Surrogate-model predictions

compound, method, remark, work of separation [J/m²]
Fd-3m LaRh2(100) on I4/mmm La2BiO2(101), ML-predicted r2SCAN+rVV10, -, 1.97
VNi₃(112)/Al(111) interface, ML-predicted r2SCAN+rVV10, -, 3.99
W₂C(010)/Ag(111) interface, ML-predicted r2SCAN+rVV10, -, 2.87
Fd-3m Y2Ti2O7(110) on Fm-3m NaBr(110), ML-predicted r2SCAN+rVV10, -, 0.48
Pd(111) on an O-ended PdCoO₂(0001) substrate, ML-predicted r2SCAN+rVV10, "this method has passed no lab check, and failed one on pairs that react", 2.92
W₅Si₃(101)/NdCd(111) interface, ML-predicted r2SCAN+rVV10, -, 3.19
P63/mmc Ti2GaN(0001) on P-4m2 CdZnTe2(001) [zincblende (100)], ML-predicted r2SCAN+rVV10, this method failed a lab check: work of separation, 2.26
KI(100)/Cu₃VSe₄(100) interface, ML-predicted r2SCAN+rVV10, -, 0.5